Surrogate-model predictions

1. trimolybdenum silicide (110) on hexagonal niobium nitride (10-11): surrogate r2SCAN+rVV10 work of separation (WoS) 4.84 J m⁻²
2. Pm-3m LaSn3(100) on P63/mcm Hf5Al3N(10-10): surrogate r2SCAN+rVV10 work of separation (WoS) 2.29 J m⁻²
3. aluminum(110) on platinum ditelluride (0001): surrogate r2SCAN+rVV10 work of separation (WoS) 0.76 J m⁻²
4. Nb5N6(0001) on Ti8C5(0001): surrogate r2SCAN+rVV10 work of separation (WoS) 2.33 J m⁻²
5. zirconium(10-11) on PtIn2(110): surrogate r2SCAN+rVV10 work of separation (WoS) 3 J m⁻²
6. β-W(100) on silicon(110): surrogate r2SCAN+rVV10 (remark: this method failed a lab check: work of separation) work of separation (WoS) 4.31 J m⁻²
7. TiTc(100) on niobium monoxide (100): surrogate r2SCAN+rVV10 work of separation (WoS) 6.69 J m⁻²
8. nickel monosilicide (001) on Nb3Se4(10-10): surrogate r2SCAN+rVV10 work of separation (WoS) 1.89 J m⁻²
9. I4/mcm Cr5B3(101) on Pm-3m FeCo(110): surrogate r2SCAN+rVV10 work of separation (WoS) 5.06 J m⁻²
10. gallium phosphide (110) on dysprosium chloride (010): surrogate r2SCAN+rVV10 work of separation (WoS) 0.21 J m⁻²
11. scandium phosphate (100) on lithium telluride (111): surrogate r2SCAN+rVV10 work of separation (WoS) 0.51 J m⁻²
12. Ti2GaC(10-10) on tantalum monoboride (010): surrogate r2SCAN+rVV10 work of separation (WoS) 4.65 J m⁻²
13. Fm-3m ZrC(100) on P6/mmm YbSi2(11-20): surrogate r2SCAN+rVV10 work of separation (WoS) 1.69 J m⁻²
14. molybdenum phosphide (10-11) on arsenic trisulfide (010): surrogate r2SCAN+rVV10 (remark: this method failed a lab check: work of separation) work of separation (WoS) 1.24 J m⁻²
15. Pnma LaLuO3(100) on P21/c SrBiO3(010): surrogate r2SCAN+rVV10 work of separation (WoS) 2.25 J m⁻²
16. Sb2Te(0001) on Cu2SnTe3(010): surrogate r2SCAN+rVV10 work of separation (WoS) 0.26 J m⁻²
17. LaMg(111) on lithium niobite (0001): surrogate r2SCAN+rVV10 (remark: this method failed a lab check: work of separation) work of separation (WoS) 1.48 J m⁻²
18. Sc5Si3(10-10) on CsAgO(110): surrogate r2SCAN+rVV10 (remark: this method failed a lab check: work of separation) work of separation (WoS) 2.01 J m⁻²
19. Ta2Ni(211) on scandium monogermanide (001): surrogate r2SCAN+rVV10 work of separation (WoS) 3.41 J m⁻²
20. pentatitanium trisilicide (10-10) on erbium antimonide (100): surrogate r2SCAN+rVV10 work of separation (WoS) 2.34 J m⁻²
21. PaAs2(001) on SrPd2(110): surrogate r2SCAN+rVV10 work of separation (WoS) 2.14 J m⁻²
22. V6C5(0001) on cubic cadmium selenide (111)A: surrogate r2SCAN+rVV10 (remark: this method failed a lab check: work of separation) work of separation (WoS) 1.79 J m⁻²
23. Sb2Te(0001) on Ca2PI(0001): surrogate r2SCAN+rVV10 (remark: this method failed a lab check: work of separation) work of separation (WoS) 0.18 J m⁻²
24. lithium fluoride (001)–zinc(0001) interface: surrogate r2SCAN+rVV10 (remark: this method failed a lab check: a work of adhesion's change between two substrates) interfacial cleavage energy 0.25 J m⁻²
25. vanadium phosphide (10-10) on neodymium oxychloride (001): surrogate r2SCAN+rVV10 (remark: this method failed a lab check: work of separation) work of separation (WoS) 0.29 J m⁻²
26. P63/mmc Ti3AlC2(0001) on Pm-3m HoHg(100): surrogate r2SCAN+rVV10 work of separation (WoS) 3.28 J m⁻²
27. cobalt disilicide (110) on HoTl(110): surrogate r2SCAN+rVV10 work of separation (WoS) 2.93 J m⁻²
28. thorium monotelluride (110) on Pd4Se(110): surrogate r2SCAN+rVV10 work of separation (WoS) 3.66 J m⁻²
29. dicobalt silicide (101) on dizirconium silicide (211): surrogate r2SCAN+rVV10 work of separation (WoS) 4.48 J m⁻²
30. Pm(0001) on hafnium(10-10): surrogate r2SCAN+rVV10 work of separation (WoS) 2.81 J m⁻²
31. lutetium monosulfide (100) on Zr2Se(100): surrogate r2SCAN+rVV10 work of separation (WoS) 1.44 J m⁻²
32. β-silicon nitride-type silicon nitride (10−10)–silver(001) interface: surrogate r2SCAN+rVV10 (remark: this method failed its lab check) interfacial cleavage energy 0.87 J m⁻²